Estimates for ideal, clean interfaces

orthorhombic VB(010)/rock-salt NiO(100) by estimated r2SCAN+rVV10 (remark: this method failed a lab check: work of separation) => ideal work of separation (W_sep) 3.58 J m⁻²
C15 ZrW2(111)/tetragonal NbPd3(101) by estimated r2SCAN+rVV10 => ideal work of separation (W_sep) 5.36 J m⁻²
La(111) in contact with LaGaO3(120) by estimated r2SCAN+rVV10 (remark: this method failed a lab check: a work of adhesion's change between two substrates) => separation work 2.52 J m⁻²
cubic NiMnSb(110)/hexagonal InN(11-20) by estimated r2SCAN+rVV10 (remark: this method failed a lab check: work of separation) => ideal work of separation (W_sep) 1.76 J m⁻²
Au(001) in contact with VB(101) by estimated r2SCAN+rVV10 (remark: this method has passed no lab check, and failed one on pairs that react) => separation work 2.9 J m⁻²
orthorhombic Sr2Sn(001)/tetragonal TmOI(001) by estimated r2SCAN+rVV10 => ideal work of separation (W_sep) 0.54 J m⁻²
perovskite Ti3AlC(100)/hexagonal Ru(0001) by estimated r2SCAN+rVV10 => ideal work of separation (W_sep) 4.6 J m⁻²
R-3m B6O(10-11) on P41212 MgAs4(100) by estimated r2SCAN+rVV10 => ideal work of separation (W_sep) 1.87 J m⁻²
cubic CoSi2(111)/rhombohedral AgScO2(11-20) by estimated r2SCAN+rVV10 (remark: this method failed a lab check: work of separation) => ideal work of separation (W_sep) 1.69 J m⁻²
cubic ScPd3(100)/trigonal Co2AlSi2(11-20) by estimated r2SCAN+rVV10 => ideal work of separation (W_sep) 3.31 J m⁻²
hexagonal PdTe(0001)/TiSi2(021) [Cmcm] by estimated r2SCAN+rVV10 => ideal work of separation (W_sep) 2.34 J m⁻²
1T'-MoTe2(001)/trigonal CaZn2As2(10-11) by estimated r2SCAN+rVV10 (remark: this method failed a lab check: work of separation) => ideal work of separation (W_sep) 0.36 J m⁻²
TiSi2(001) [Cmcm]/rhombohedral SrCN2(11-20) by estimated r2SCAN+rVV10 (remark: this method failed a lab check: work of separation) => ideal work of separation (W_sep) 0.9 J m⁻²
Sr(001) in contact with Ni2Si(210) by estimated r2SCAN+rVV10 (remark: this method has passed no lab check, and failed one on pairs that react) => separation work 1.87 J m⁻²
cubic NaF(100)/tetragonal InGaSb2(001) [zincblende (100)] by estimated r2SCAN+rVV10 => ideal work of separation (W_sep) 0.39 J m⁻²
fcc Ag(111)/hexagonal YCu5(0001) by estimated r2SCAN+rVV10 => ideal work of separation (W_sep) 2.85 J m⁻²